None of the values below was calculated or measured; each is a machine-learned estimate of what the named method would yield. Some random noise has been added.

The predicted impurity-modified work of separation for an interface holding 6.8 atoms of O per square nanometre between Ir(111) and ZnTiO$_3$(0001) (ilmenite type) (remark: not checked against measurements), using ML-r2SCAN, is 0.25 J m⁻².
Next is the Te-on-Si substitution at the plane of contact between YB$_2$ and Si(001) (remark: an idealized interface), where ML-r2SCAN puts the segregation energy at about -2.24 eV.
The ML-HSE06 number for the binding energy for neutral defects (energy cost of separating the pair) of C on Cd's site next to Sc on Cd's site in zinc-blende CdTe (F-43m) is about 0.6 eV.
We report the ML-HSE06 complex binding energy (> 0 is attractive) for neutral pair from neutral constituents for Na on Si's site next to interstitial O in zinc-blende SiGe (F-43m, an ordered alloy) as 1.62 eV.
As for the hafnium–cobalt complex (Hf_i–Co_i) in ordered Hf0.5Zr0.5O2 (Pc, monoclinic, modeled as an ordered alloy), the E_bind for neutral defects (energy cost of separating the pair) with ML-HSE06 comes out at 0.20 eV.
The Eb (energy released on pairing) for neutral pair from neutral constituents obtained with ML-HSE06 for the (Re(W)–P(S)) defect complex in 2H-tungsten(IV) sulfide is 0.6 eV.
Applied to the Ag-Re pair (Ag(i)–Re(Sr)) in tetragonal SrTiO3 (I4/mcm, no. 140), ML-HSE06 gives the Eb (neutral pair from neutral constituents, positive if bound) as 3.2 eV.
In the case of Co(0001) on PdCoO$_2$(01$\bar{1}$2) (delafossite type) with N at a dose of 1.3e15 cm^-2 between them (remark: this method has passed no lab check, and failed one on pairs that react), the impurity-modified work of separation from ML-r²SCAN+rVV10 is 1.89 J m⁻².
The predicted segregation energy (minimum dopant energy over interface sites minus its energy within the semiconductor) for the W interstitial at the Si(111) face beneath a layer of MgGa$_2$ (remark: an idealized interface), using ML-r2SCAN, is about -1.6 eV.
Going by ML-r²SCAN+rVV10, the separation energy per unit area (after relaxation, impurity kept on the side that minimizes the energy) for Co(0001)/TiC(110) (rock salt type) with H at 13.3 atoms per nm² between film and substrate (remark: this method has passed no lab check, and failed one on pairs that react) should be 2.8 J m⁻².
In the case of C-terminated W$_2$C(110) (ζ-Fe2N type) covered first with C at an areal density of 4.2 nm^-2 and then with Sb(0001) (remark: not checked against measurements), the relaxed work of separation from ML-r2SCAN is 0.8 J m⁻².
At the ML-r2SCAN level, the segregation energy per atom (most stable interface position minus a position inside the semiconductor) for one Cu atom in an interstitial position at the buried interface of a-Al$_2$Ti$_2$O$_7$-covered Si(001) (remark: an idealized interface; a learned potential made the glass) is -0.4 eV.
The ML-r2SCAN data give the work of separation after relaxation for the Pt(111)/Nb$_2$O$_5$(111) (B-type pentoxide type) stack with 9.9 atoms of O per square nanometre between the layers (remark: not checked against measurements) as 0.12 J m⁻².
Going by ML-HSE06, the pair binding energy (neutral charge states, negative if unbound) for a pair of adjacent defects in monolayer WSe$_2$ comprising a single Co atom replacing W and an adsorbed N atom should be 1.4 eV.
